Estimated by a model fitted to DFT

ML-HSE06 gives Mg at a site normally held by Ti immediately neighbouring Mn on the Ti sublattice in tetragonal SrTiO3 (I4/mcm) (remark: shallow levels aren't counted) a E(-2/-3) − E_VBM of 1.75 eV.
surrogate HSE06 gives S on N's site next to interstitial Co in h-BN (remark: shallow levels aren't counted) a +3/+2 level relative to the VBM of 0.42 eV.
ML-predicted HSE06 gives Al at a Hf site paired with a N atom at an interstitial site in polar orthorhombic HfO2 (remark: shallow levels aren't counted) a transition level above valence band (+3/+2) of 0.97 eV.
ML-HSE06 predicts that Ca in place of one Al atom beside As replacing a N atom in wurtzite AlN (remark: shallow levels aren't counted) has a transition level above valence band (+2/+1) of 1.21 eV.
estimated HSE06 predicts that Sn on Zr's site next to interstitial Cu in monoclinic ZrO2 (remark: shallow levels aren't counted) has a +3/+2 ionization level above the VBM of 0.54 eV.
ML-HSE06 predicts that the 1NN complex of a single Si atom replacing Hf with Ge occupying one Hf site in hafnon, HfSiO4 (remark: shallow levels aren't counted) has a transition level for +2/+1 relative to the VBM of 0.38 eV.
ML-predicted HSE06 predicts that a complex of the Ba_Zn substitutional defect and the Se vacancy at nearest-neighbour separation in zinc-blende ZnSe (remark: shallow levels aren't counted) has a location of ε(+2/0) above the valence band edge of 1.38 eV.
estimated HSE06 gives a complex of P at a site normally held by In and the As_In substitutional defect at nearest-neighbour separation in cubic InP (F-43m) (remark: shallow levels aren't counted) a transition level for +1/0 relative to the VBM of 1.1 eV.
ML-predicted HSE06 predicts that Ga on Si's site next to Sn on Si's site in β-Si3N4 (P63/m) (remark: shallow levels aren't counted) has a -1/-3 level, VBM-referenced of 4.68 eV.
ML-predicted HSE06 predicts that the nearest-neighbour configuration of a single W atom replacing B and the N_i defect in cubic BAs (remark: shallow levels aren't counted) has a (+1/0) level measured from the valence band maximum of 1.16 eV.
ML-HSE predicts that a defect pair of interstitial Cl and interstitial vanadium in 2H-tungsten diselenide (P6₃/mmc, no. 194) (remark: shallow levels aren't counted) has a (2+/1+) CTL above the VBM of 0.54 eV.
estimated HSE06 gives Br on O's site next to C on O's site in beta-Ga2O3 (C2/m) (remark: shallow levels aren't counted) a E(+5/+1) − E_VBM of 1.96 eV.
ML-HSE06 predicts that the first-neighbour pair formed by the Li_Al substitutional defect and substitutional Te on the O site in sapphire (Al2O3) (remark: shallow levels aren't counted) has an energy of the -1/-2 transition above the valence band top of 3.44 eV.
surrogate HSE06 predicts that substitutional indium on the oxygen sublattice beside substitutional calcium on the indium sublattice in bixbyite In2O3 (Ia-3) (remark: shallow levels aren't counted) has a ε(+2/0) − E_V of 2.38 eV.
ML-predicted HSE06 gives the Te_O substitutional defect adjacent to substitutional F on the O site in HfZrO4 (Pc) (an ordered alloy) (remark: shallow levels aren't counted) a (+7/+5) level measured from the valence band maximum of 0.75 eV.
ML-predicted HSE06 gives O at a site normally held by Si with Te at a site normally held by Si as its nearest neighbour in silicon (remark: shallow levels aren't counted) a (+1/0) level measured from the valence band maximum of 0.83 eV.
ML-predicted HSE06 predicts that the Zn-on-Ga substitution with Ge on the Ga sublattice as its nearest neighbour in InGaZnO4 (P2/m) (an ordered alloy) (remark: shallow levels aren't counted) has a +1/0 level, VBM-referenced of 0.24 eV.
ML-HSE06 predicts that the first-neighbour pair formed by an extra Li atom between lattice sites and one Mg atom in place of a host Ti atom in anatase TiO2 (remark: shallow levels aren't counted) has a thermodynamic +2/+1 level above the valence band of 0.7 eV.
estimated HSE06 predicts that a complex of an extra, interstitial copper atom and a lithium atom at an interstitial site in α-quartz SiO2 (remark: shallow levels aren't counted) has a position of the +3/+2 level above the VBM of 0.89 eV.
ML-predicted HSE06 gives one Cl atom in place of a host As atom immediately neighbouring the S-on-As substitution in In0.5Ga0.5As, with In and Ga in alternate (001) planes (the real alloy is mostly random) (remark: shallow levels aren't counted) a +3/+1 thermodynamic level (from VBM) of 0.24 eV.
ML-predicted HSE06 predicts that a complex of Ta at a site normally held by W and substitutional Ba on the W site at nearest-neighbour separation in 2H-WS2 (P63/mmc) (remark: shallow levels aren't counted) has a transition level above valence band (0/-1) of 0.29 eV.
surrogate HSE06 gives a nearest-neighbor pair of substitutional tin on the cerium sublattice and fluorine substituting for oxygen in ceria (CeO2) (remark: shallow levels aren't counted) a position of the +1/0 level above the VBM of 3.11 eV.
estimated HSE06 gives As on Mo's site next to In on Mo's site in bulk 2H-MoS2 (remark: shallow levels aren't counted) a ε(-1/-2) referenced to the valence band edge of 0.81 eV.
surrogate HSE06 predicts that an interstitial Li atom adjacent to substitutional Be on the Si site in 4H-SiC (remark: shallow levels aren't counted) has a position of the 0/-1 level above the VBM of 0.49 eV.
ML-predicted HSE06 predicts that a vacancy of N next to interstitial Ga in hexagonal GaN (remark: shallow levels aren't counted) has a transition level above valence band (0/-1) of 3.17 eV.
ML-estimated HSE06 gives Hf on Sn's site next to W on Sn's site in rutile SnO2 (P42/mnm) (remark: shallow levels aren't counted) an energy of the +2/+1 transition above the valence band top of 2.26 eV.
ML-estimated HSE06 predicts that a Be_i interstitial beside a V_O vacancy in B4 ZnO (remark: shallow levels aren't counted) has a position of the +4/+2 level above the VBM of 0.69 eV.
surrogate HSE06 gives fluorine replacing an oxygen atom next to interstitial chromium in zircon-type ZrSiO4 (remark: shallow levels aren't counted) a transition level above valence band (+4/+3) of 1.38 eV.
estimated HSE06 predicts that hafnium at a silicon site next to substitutional titanium on the silicon sublattice in orthorhombic Si2N2O (remark: shallow levels aren't counted) has a -1/-2 level relative to the VBM of 5.86 eV.
surrogate HSE06 gives substitutional cadmium on the copper sublattice next to silicon on the oxygen site in cuprite Cu2O (remark: shallow levels aren't counted) a transition level above valence band (+1/0) of 1.54 eV.
ML-predicted HSE06 gives Ti replacing a Sn atom beside substitutional Ga on the Sn sublattice in litharge-type SnO (remark: shallow levels aren't counted) a thermodynamic +1/0 level above the valence band of 0.16 eV.
ML-HSE06 gives a single As atom replacing Ge and Te on the Ge sublattice side by side in α-Ge (remark: shallow levels aren't counted) a thermodynamic charge transition level (+2/+1) from the valence band of 0.21 eV.